# Machine-learning estimates for real and hypothetical materials (not first-principles results)

| Compound | Symmetry | System | Functional | Remark | Result |
|---|---|---|---|---|---|
| FeYCuGe2(010) | Pmma | - | ML-DFT (r2SCAN) | - | E_surf 1.40 J/m² |
| WS2 | P63/mmc | Ta on W's site | ML-hybrid DFT (HSE06) | further charges may be stable | (+/0) charge transition level above the VBM 0.01 eV |
| Mg(0001)–single-layer WSi2N4 interface | - | - | ML-r²SCAN+rVV10 with HSE06 band edges | this method failed a lab check | Φ_Bn 0.71 eV |
| YVO4(100)–Fe(110) interface | - | - | ML-r²SCAN+rVV10 | this method failed a lab check | separation work 1.26 J/m² |
| CaGd6CuO12 | P-1 | at 300 K | ML-DFT (r2SCAN) | - | phonon thermal conductivity of the isotopically pure crystal 4.2 W m-1 K-1 |
| ZrPdAl2(111) | P4/mmm | - | ML-DFT (r2SCAN) | - | work function 4.27 eV |
| NiV2O6 | C2/c | - | ML-DFT (r2SCAN) | - | effective mass of electrons 5.0 m₀ |
| In0.5625Al0.3125Ga0.125As–Ga0.6875In0.3125As heterointerface on a (001) InP substrate | - | - | ML-HSE06+SOC | this method failed a lab check | conduction-band offset (In0.3125Ga0.6875As minus In0.5625Al0.3125Ga0.125As) -0.25 eV |
| non-crystalline Al0.65In0.18Ta0.11La0.06O1.61 | - | - | ML-r²SCAN+rVV10 | a learned potential made the glass | E-modulus 130 GPa |
| BaAg3Tl4 | P4/mmm | - | ML-DFT (r2SCAN) | - | bulk modulus 42.1 GPa |
| monolayer GeSe on Rh(110) | - | - | ML-r²SCAN+rVV10 with HSE06 band edges | this method failed a lab check | Φ_Bn 0.88 eV |
| BaAl4O7 | C2/c | at 300 K | ML-DFT (r2SCAN) | - | phonon thermal conductivity of the isotopically pure crystal 7.2 W m-1 K-1 |
| NaNdO2(100) | I4_1/amd | from the bulk band edges | ML-hybrid DFT (HSE06) | 4f levels left out | ionization potential 5.15 eV |
| Ag2IrZn(110) | Fm-3m | - | ML-DFT (r2SCAN) | - | E_surf 1.27 J/m² |
| BaY2SnSe6 | Pnma | Se_i | ML-hybrid DFT (HSE06) | further charges may be stable | (+/0) charge transition level above the VBM 0.37 eV |
| TiSb | P213 | - | ML-DFT (r2SCAN) | - | predicted E_gap 0.00 eV |
| Co3BMo6C | P-3m1 | - | ML-DFT (r2SCAN) | - | intraband plasma frequency 2.55 eV |
| Hf3Rh5 on 6H-SiC(0001) | - | - | ML-r²SCAN with HSE06 band edges | this method failed a lab check | Φ_Bn 1.18 eV |
| tetragonal SnO2(100) deposited on Ca3Nb2O8(0001) [R-3m] | - | - | ML-r²SCAN+rVV10 | this method failed a lab check | ideal work of separation (W_sep) 0.48 J/m² |
| CaNiN | P4_2/mmc | - | ML-DFT (r2SCAN) | - | electrical resistivity at 300 K 5.2 μΩ·cm |
| non-crystalline Si0.37Al0.35Sc0.28O1.69 | - | - | ML-DFT (r2SCAN) | a learned potential made the glass | ΔE_f -3.20 eV atom⁻¹ |
| Be4Zn3B12 | Pm-3n | - | ML-DFT (r2SCAN) | - | predicted E_gap 0.00 eV |
| Sr2Sc2(Ga2O5)(GaO3)2(01-1) | P-1 | from the bulk band edges | ML-hybrid DFT (HSE06) | - | ionization potential 7.27 eV |
| CsTeOF5 | P1 | - | ML-DFT (r2SCAN) | - | optical dielectric constant 2.08 |
| Ba2(CN2)F2(10-10) | P-3m1 | from the bulk band edges | ML-r²SCAN+U | - | ionization potential 4.43 eV |
| La8In3GaPd4(010) | C2/m | - | an ML model of the study of adsorption in HSE06+D4 (starting from r²SCAN's structures) | - | E_ads(H) from HSE06+D4 -0.90 eV |
| Sr9GaSn2 | P4/mmm | - | ML-DFT (r2SCAN) | - | shear modulus of elasticity 16.0 GPa |
| ScRu3Ga2 | P-3m1 | - | ML-DFT (r2SCAN) | - | ΔH_f -0.49 eV atom⁻¹ |
| cubic SrF2(111)/monoclinic Bi2Se3O10(100) heterojunction, coincidence cell 2 | - | - | ML-r²SCAN+rVV10 with HSE06 band edges | - | valence-band offset (SrF2 minus Bi2Se3O10) -1.20 eV |
| Sr2Pt3Si5 | Ibam | - | ML-DFT (r2SCAN) | - | predicted E_gap 0.00 eV |
| Rb2Si4O9 | P6_3/m | at 300 K | ML-DFT (r2SCAN) | - | phonon thermal conductivity of the isotopically pure crystal 5.4 W m-1 K-1 |
| Cs2Zn8Cd3SiSe14 | P1 | - | ML-r²SCAN+rVV10 | - | mean κ_lat at 300 K with no phonon–isotope scattering (r2SCAN phonon BTE) 1.01 W m-1 K-1 |